A fitted model's guesses for real and hypothetical materials (not calculations).

With ML-r²SCAN, we obtain for the La10Cu7O22 (010) surface (Cmmm) an ionization energy of 5.50 eV. Calculations on the TmBi2O4I (22-1) surface (Cm) with ML-r²SCAN (remark: 4f levels left out) yield an ionization energy of 5.65 eV. Calculations on the RbBrF6 (11-20) surface (R-3) with ML-r2SCAN+rVV10 yield an ionization energy of 8.31 eV. Calculations on the Mn2P3O10 (100) surface (P2_1/m) with ML-r2SCAN+U+rVV10 yield an ionization energy of 7.28 eV. Calculations on the La2MgHfO6 (0001) surface (R-3) with ML-r²SCAN yield an ionization energy of 4.82 eV. With ML-r2SCAN+rVV10, we obtain for the AgSr2SbSe (10-12) surface (P6_3/mmc) an ionization energy of 3.16 eV. With ML-r²SCAN, we obtain for the Mg15Te4Se11 (100) surface (P2_1) an ionization energy of 6.20 eV. With ML-r2SCAN+rVV10, we obtain for the Ca2GeS4 (100) surface (C2/m) an ionization energy of 6.08 eV. With ML-r2SCAN+rVV10, we obtain for the LaLu3I6 (10-1) surface (P2_1/c) an ionization energy of 3.90 eV. With ML-r2SCAN+rVV10, we obtain for the Ba2GeTe2S2 (10-1) surface (P2_1/m) an ionization energy of 4.26 eV. With ML-r²SCAN, we obtain for the (10-11) surface of CaZn2F6 (P-31m) an ionization energy of 8.09 eV. With ML-r²SCAN, we obtain for the (001) surface of GaNb3N6 (P21/m) an ionization energy of 6.01 eV.